Estimated by a model fitted to DFT

NiS(11-20) [R3m] covered by HgIn(10-14) [R-3m]
functional: surrogate r²SCAN+rVV10
work of separation: 1.31 J/m²

R-3m NaTmS2(10-14) on F-43m CdTe(110)
functional: surrogate r²SCAN+rVV10
work of separation: 0.35 J/m²

Pm-3m HoRh(111) on R-3m GaGeTe(0001)
functional: surrogate r²SCAN+rVV10
remark: this method failed a lab check: work of separation
work of separation: 1.44 J/m²

MgAl<sub>2</sub>O<sub>4</sub>(100) [Fd-3m] covered by NbAu<sub>2</sub>(11-20) [P6/mmm]
functional: surrogate r²SCAN+rVV10
remark: this method failed a lab check: work of separation
work of separation: 1.86 J/m²

CoAl(110)/NaF(110) interface
functional: surrogate r²SCAN+rVV10
remark: this method failed a lab check: a work of adhesion's change between two substrates
work of separation: 0.6 J/m²

Cmm2 V2MoO8(010) on P-3m1 SrMg2As2(0001)
functional: surrogate r²SCAN+rVV10
work of separation: 1.33 J/m²

SrAl<sub>4</sub>O<sub>7</sub>(001) [C2/c] covered by ScPtSb(110) [F-43m]
functional: surrogate r²SCAN+rVV10
work of separation: 1.73 J/m²

CaGe<sub>2</sub>O<sub>5</sub>(010) [P-1] covered by Ti<sub>2</sub>AlC(0001) [P6<sub>3</sub>/mmc]
functional: surrogate r²SCAN+rVV10
remark: this method failed a lab check: work of separation
work of separation: 2.82 J/m²

P-6m2 MoP(10-10) on P-3m1 PtSe2(0001)
functional: surrogate r²SCAN+rVV10
work of separation: 0.63 J/m²

ZnSnAs<sub>2</sub>(100) [I-42d] covered by Nb<sub>3</sub>Au(100) [Pm-3n]
functional: surrogate r²SCAN+rVV10
remark: this method failed a lab check: work of separation
work of separation: 3.11 J/m²

BaZnOS(110) [Cmcm] covered by TiO<sub>2</sub>(100) [P4<sub>2</sub>/mnm]
functional: surrogate r²SCAN+rVV10
work of separation: 1.17 J/m²

Mg<sub>3</sub>P<sub>2</sub>O<sub>8</sub>(011) [P2<sub>1</sub>/c] covered by RbSmS<sub>2</sub>(10-14) [R-3m]
functional: surrogate r²SCAN+rVV10
work of separation: 0.44 J/m²